Provenance: each value below was estimated by a machine-learned model emulating the named method, and none was calculated or measured. Some random noise has been added.

The capture energy (drop in energy on adding one neutral interstitial to the neutral cluster) that estimated HSE06 assigns to a single Li interstitial added to the dopant-decorated vacancy Al4V in Si (Fd-3m) is about 1.0 eV.
Based on estimated HSE06, the neutral-pair binding energy (positive when the pair is more stable than its separate neutral parts) for the nearest-neighbour pair of vanadium at a site normally held by Ge and the Mn_Si substitutional defect in SiGe, ordered as zinc blende (the real alloy is random) is estimated at 3.2 eV.
What does estimated HSE06 give for the pair binding energy (neutral charge states, negative if unbound) of SiGe (F-43m) with the Mn_i defect sitting right next to a single Ga atom replacing Ge? 1.5 eV.
In the estimated HSE06 description of an extra Ru atom between lattice sites immediately neighbouring Sc on the Si sublattice in silicon, the association energy (energy released on pairing, with all species neutral) is 2.41 eV.
Using estimated HSE06, we find that the total binding energy for a vacancy decorated with two P and two Te on adjacent substitutional sites in germanium (remark: all defects neutral) is about 7.6 eV.
[estimated HSE06] The defect-pair binding energy for Nb at a site normally held by Ge immediately neighbouring Pt substituting for Ge in SiGe, ordered as zinc blende (the real alloy is random) (remark: all defects neutral) is about 1.92 eV.
Property: incremental interstitial binding energy; system: an extra H atom between lattice sites bound to a vacancy whose nearest neighbours include three Sb in Ge (remark: all defects neutral); estimated HSE06 value: 2.0 eV.
We report the estimated HSE06 interstitial-to-cluster binding energy for a complex of one vacancy and one Ge on adjoining lattice sites in silicon after capturing a single W interstitial (remark: all defects neutral) as about 3.2 eV.
Turning to one Hf atom in an interstitial position and substitutional Mo on the Ge site in adjacent positions in the Ge lattice (remark: all defects neutral), the estimated HSE06 pair binding energy amounts to 2.3 eV.
Estimated HSE06 | an interstitial O atom directly beside the Cr interstitial in germanium | binding energy (energy released when two neutral defects form a neutral pair) | 0.5 eV
Our estimated HSE06 estimate of the binding energy for silicon containing an extra Zn atom between lattice sites and Pt at an interstitial site as nearest neighbours (remark: all defects neutral) is 1.04 eV.
For the binding energy (neutral pair relative to its separate neutral parts, positive if bound) for a pair of adjacent defects in SiGe comprising the Na-on-Ge substitution and Cu substituting for Si, the estimated HSE06 value is about 2.04 eV.
Here the neutral-pair binding energy for a single Br atom replacing Ge in the first coordination shell of Zn substituting for Ge in germanium is given by estimated HSE06 as 2.10 eV.
Applied to one Mo atom in place of a host Ge atom and a substitutional Mo atom in adjacent positions in the germanium lattice (remark: all defects neutral), estimated HSE06 gives the binding energy as 1.55 eV.
For one Mo atom in an interstitial position attached to a complex of one vacancy and four N on adjoining lattice sites in Si, we find the estimated HSE06 neutral-interstitial binding energy to be -0.2 eV.
